Estimates for ideal, clean interfaces

HfRu (111) (Pm-3m)/Nb (100) (Im-3m)
functional: ML-estimated r2SCAN+rVV10
interface separation energy: 4.72 J/m^2

SnO2 (101) (P4_2/mnm)/MoS2 (0001) (R3m)
functional: ML-estimated r2SCAN+rVV10
interface separation energy: 0.43 J/m^2

P42/mnm SnO2(110) on Fddd InOF(011)
functional: ML-estimated r2SCAN+rVV10
interface separation energy: 1.68 J/m^2

Os (0001) (P6_3/mmc)/Pt2Si3 (10-10) (P6_3/mmc)
functional: ML-estimated r2SCAN+rVV10
interface separation energy: 3.43 J/m^2